Rough figures, taken from calculations and perturbed at random.

Based on approximate r2SCAN+rVV10 with HSE06 band edges, the CBM of C relative to CaPdF6 for the cubic C(100)/CaPdF6(10-11) heterojunction is estimated at about 3.6 eV.
The approximate DFT-HSE06 value of the (−/3−) defect level below the bottom of the conduction band for F on O's site next to Mg on Hf's site in HfO2 (Pca21) is 0.3 eV.
Turning to a crystalline Y electrode on Al2O3, interfacial oxygen 2 nm⁻² (remark: a learned potential made the glass), the approximate DFT-r2SCAN work of adhesion W_ad for rigid separation amounts to 4.56 J/m^2.
When interstitial copper next to silicon on the hafnium site (Cu_i–Si_Hf) in baddeleyite-type hafnium dioxide is treated with approximate PBE0, the (0/−) defect level above the top of the valence band is about 4.8 eV.
If approximate DFT-r2SCAN is used for Ge substituting for Al or In at the In0.5Al0.5As/InP(001) interface (0.72×10¹⁴ cm⁻²), the resulting segregation energy E_seg from the InP interior is -0.1 eV.
For the ZrN(100)/monolayer antimonene contact (remark: the sheet didn't stay whole), the work of adhesion W_adh for rigid separation expected from approximate r2SCAN+rVV10 is 1.2 J/m^2.
[approximate r2SCAN (VASP, unrelaxed, spin orbit: False)] The segregation energy E_seg from the bulk for substitutional In on Si site 1 (2 Ti and 3 Si neighbours) in plane 1 of the a-Ti0.50Si0.50/Si contact (wide sample 1) is -0.81 eV.
In approximate DFT-HSE06, the highest TS energy among impurity hops associated with vacancy-assisted diffusion of substitutional yttrium on germanium sites in rutile germanium oxide (q=-5) (remark: The guest and the vacancy have formal charges of one sign, so they may repel, and be kept together only by the definition) is about 2.57 eV.
With exchange and correlation described by approximate DFT-HSE06, the (2+/+) defect level above the top of the valence band for a missing oxygen atom next to iron on the titanium site (v_O–Fe_Ti) in antiferrodistortive strontium titanium oxide (remark: sensitive to the host's soft mode; the perfect host can distort, which the reference lacks) is 1.0 eV.
The predicted VBM of PtS2 relative to Mo0.25W0.75S2 for monolayer W0.75Mo0.25S2 stacked on monolayer PtS2 (remark: this method failed a lab check: barrier for holes), using approximate r2SCAN+rVV10 with HSE06 band edges, is -1.1 eV.
Approximate DFT-HSE06 metastable (−/2−) defect level below the bottom of the conduction band for a missing silicon atom (v_Si) in hafnium(IV) silicate (I4_1/amd, #141) (remark: v_Si can rearrange into a lower defect): about 3.2 eV.
[approximate DFT-r2SCAN] The migration energy for two-dimensional diffusion in the (0 0 1) plane for vacancy-assisted diffusion of substitutional phosphorus on silicon sites in 4H-carborundum (q=+1) (remark: The program warned of excitonic_instability at the lowest form or on the highest hop, so an electronic state may not be the lowest; At the highest saddle the closed shell isn't the lowest electronic state; If the spin changes on the way, to 2 unpaired electrons, the barrier in r2SCAN could be as low as 5.53 eV; If the spin changes on the way, to 2 unpaired electrons, the barrier in HSE06 could be as low as 6.24 eV) is about 5.5 eV.
Modelling the interface of Si on Si0.75Ge0.25(001) (remark: the alloy is an ordered stand-in) with approximate DFT-r2SCAN, one finds that the VBM of Si relative to Si0.75Ge0.25 is -0.13 eV.
We report the approximate HSE06 (VASP, unrelaxed) ΔΦ_Bn for silicon contacted by amorphous Pt0.50Si0.50 (sample 1) with P in place of Si at site 1 of plane 1 (4 neighboring Si atoms) as about -0.30 eV.
Turning to Sn for Si in plane 1 (site 4, with 4 Ti and 3 Si as neighbours) at a contact of amorphous Ti0.50Si0.50 on Si, sample 1, the approximate HSE06 with spin–orbit coupling segregation energy E_seg from the bulk amounts to -0.22 eV.
This section concerns fluorine interstitial migration in wurtzite zinc monoxide (q=-1), whose migration energy for two-dimensional diffusion in the (0 0 1) plane in approximate DFT-HSE06 is 0.78 eV.
